Crystal  Symmetry  System  Method  Remark  Result
LaPtIn  P-62m  -  ML-DFT-r2SCAN  -  average linear thermal expansivity at room temperature 12.6 ppm/°C
(210)-oriented orthorhombic Ga3Mg3S8Sc3Te4 surface  Pnma  -  ML-DFT-r2SCAN  -  DFT-r2SCAN adsorption energy of atomic hydrogen 0.35 eV
SnTcO4  R-3  (3-1-21) surface, from the bulk band edges  ML-DFT-HSE06  -  E_vac − E_VBM 7.37 eV
GaAs0.3125Sb0.6875/In0.3125Al0.6875As0.375Sb0.625 heterostructure grown on GaSb(001)  -  -  ML-HSE06 with spin–orbit coupling  this method failed a lab check  valence band offset E_v(GaAs0.3125Sb0.6875) − E_v(In0.3125Al0.6875As0.375Sb0.625) 0.41 eV
CuZn(110) on LaAlO3(10−10) (rhombohedral perovskite structure)  -  -  ML-r2SCAN+rVV10 with HSE06 band edges  -  barrier height Φ_Bn 1.87 eV
tetragonal La2Rh4Si3Sn  P-4m2  -  ML-DFT-r2SCAN  -  formation energy from the elements -1.00 eV per atom
Tm2MgCS2  P-3m1  -  ML-r2SCAN+rVV10 and PBEsol+U  -  optical dielectric constant 10.2
P63/mmc Ru(10-10) on a P4/nmm CuMnAs(100) substrate  -  -  ML-r2SCAN+rVV10  this method failed a lab check  work of interfacial separation 3.60 J m⁻²
amorphous Al59Ti21Hf20 oxide  -  -  ML-r2SCAN+rVV10  a learned potential made the glass  energy of formation from the elements -3.35 eV per atom
hexagonal Co2Ge3Rh9Zr6  P63mc  -  ML-DFT-r2SCAN  -  average linear thermal expansivity at room temperature 8.8 ppm/°C
Zr4Ca2ON  P2/m  -  ML-DFT-r2SCAN  -  bulk elastic modulus 88 GPa
monoclinic CuIn2La8  C2/m  (In_Cu + Cu_In) defect complex, charge: 0  ML-DFT-r2SCAN  -  close anti-site pair energy 0.20 eV